None of the values below was calculated or measured; each is a machine-learned estimate of what the named method would yield. Some random noise has been added.

Modelling SiC (F-43m) with a single F interstitial sitting right next to one Ta atom in an interstitial position with ML-estimated HSE06, one finds that the pair binding energy (neutral charge states, negative if unbound) is 2.3 eV.
The ML-estimated HSE06 number for the association energy (energy released on pairing, with all species neutral) of the Ta interstitial adjacent to one Ti atom in an interstitial position in bulk 2H-MoS2 is 0.8 eV.
Estimated pair binding strength (energy by which the neutral pair lies below its separate neutral constituents) for Si2N2O (Cmc21) with Li at an interstitial site sitting right next to the Cu_i defect (ML-estimated HSE06): 1.1 eV.
With the ML-estimated HSE06 functional, the defect-defect binding energy for an interstitial Nb atom taken up by an empty O lattice site in Y2O3 (remark: all defects neutral) works out to 1.3 eV.
Q: What is the ML-estimated HSE06 neutral complex binding energy for Sb at a site normally held by O with the O vacancy as its nearest neighbour in rutile TiO2? A: 1.9 eV.
When interstitial Ti directly beside one Hf atom in place of a host In atom in In2O3 (Ia-3) is treated with ML-estimated HSE06, the pair binding energy (energy of the isolated neutral defects minus that of the neutral pair) is -0.4 eV.
Density functional theory with ML-estimated HSE06 puts the defect-defect binding energy for the nearest-neighbour pair of one Br atom in place of a host S atom and Ge occupying one Mo site in MoS2 (P63/mmc) (remark: all defects neutral) at 1.4 eV.
The value we adopt for the ML-estimated HSE06 pairwise binding energy of a single Li adatom and an added Fe atom on top of the layer side by side in monolayer WSe2 (remark: all defects neutral) is 0.6 eV.
For zinc-blende GaSb with interstitial Sc sitting right next to one Bi atom in place of a host Sb atom (remark: all defects neutral), the binding energy at the ML-estimated HSE06 level of theory is 0.2 eV.
System: the first-neighbour pair formed by P on the As sublattice and the Ag_Ga substitutional defect in InGaAs2; functional: ML-estimated HSE06; pair stabilization energy (energy saved by combining two neutral defects into a neutral complex): 0.3 eV.
When the As_O substitutional defect and interstitial Fe in adjacent positions in the Si2N2O (Cmc21) lattice (remark: all defects neutral) is treated with ML-estimated HSE06, the binding energy is 4.3 eV.
